Output of a DFT surrogate for known or invented materials

ML-RPBE gives a (110)-oriented surface of Sc7Ni2Ir2S4 (Imm2) an adsorption energy of H by RPBE of -0.74 eV.
ML-r2SCAN+rVV10 gives the Mg-terminated KMgF3 (001) (cubic perovskite structure)/CoAl (110) interface (remark: this method failed a lab check) a work of separation of 0.46 J/m².
ML-r2SCAN+U predicts that Al15ScO24 (R-3) has an estimated band gap of 6.13 eV.
ML-r2SCAN+rVV10 predicts that Sn(H2PSe2)2·6H2O (P4_2/nmc) has a formation energy of -0.74 eV per atom.
ML-r2SCAN with HSE06's shift predicts that amorphous Zr48Hf34Al18 oxide (remark: a learned potential made the glass; this method failed a lab check) has an estimated Tauc gap of 5.26 eV.
ML-r2SCAN gives Sc2S3 (P-3m1) an electronic permittivity by r2SCAN of 6.55.
ML-r2SCAN+rVV10 predicts that Ba2SrSb2 (P-3m1) has a shear modulus of 12.6 GPa.
ML-r2SCAN gives Ac4Ti3O12 (R-3) an electronic permittivity by r2SCAN of 5.23.
ML-r2SCAN gives an isolated Mn solute atom in 3C-Ag a heat of solution from its element of 0.21 eV.
ML-r2SCAN predicts that a neutral vacancy on the oxygen sublattice (VO) in Ca2MnIrO6 (P2_1/c) (O-rich) has a formation energy of 3.39 eV.
ML-HSE06 with spin–orbit coupling gives the interface of InxGa1−xP (x = 0.5) with In0.5625Ga0.4375As0.8125P0.1875 on a (001) GaAs substrate (remark: this method failed a lab check) a hole barrier from the first layer into the second of -0.57 eV.
ML-r2SCAN+rVV10 predicts that CsMgScBr6 (P-31c) has a mean electron effective mass of 20.0 electron masses.
ML-HSE06 with spin–orbit coupling gives In0.3125Al0.25Ga0.4375As/InAs0.4375P0.5625 on InP(001) (remark: this method failed a lab check) a hole barrier from the first layer into the second of 0.10 eV.
ML-r2SCAN gives RhZr on top of Al2O3 (remark: a learned potential made the glass) a unrelaxed work of separation of 2.89 J/m².
ML-r2SCAN gives a (0001)-oriented surface of OsOSb (P3_112) a work function of 5.04 eV.
ML-r2SCAN with hybrid band edges gives Be0.9Si0.1O1.1/ML WSe2 (remark: a learned potential made the glass; this method failed a lab check) an electron barrier of 2.90 eV.
ML-r2SCAN predicts that Sr2InSbTe5 (Cmc21) has an electronic permittivity of 10.7.
ML-r2SCAN with HSE06 band edges predicts that a substitutional potassium impurity at the barium site (KBa) in RbBa2LaPaBrO9 (P-1) (remark: further charges may be stable) has a transition level above valence band (0/-1) of 0.97 eV.
ML-r2SCAN gives Sc4Zn9Ga3Cu4 (Pm-3m) a plasma frequency of 3.50 eV.
ML-HSE06 gives LiCrO2 (R-3m) an electronic permittivity of 4.13.
ML-PBEsol gives a (100)-oriented surface of Hf4PdAu (Cmmm) a work function of 4.08 eV.
ML-r2SCAN+rVV10 predicts that amorphous Zn-In-Al-Ti-O (cation ratio Zn:In:Al:Ti = 40:28:25:7) (remark: a learned potential made the glass) has a formation energy of -2.20 eV/atom.
ML-r2SCAN+U gives ErNi2GaO5 (Cmc2_1) (remark: 4f levels left out) an estimated band gap of 2.95 eV.
an ML model of a dielectric-dependent hybrid with spin–orbit coupling gives the interface of β-(AlxIn1−x)2O3 (x = 0.375) with β-Al0.25In0.25Ga1.5O3 on a (001) β-Ga2O3 substrate (remark: this method failed a lab check) a hole barrier from the first layer into the second of 0.27 eV.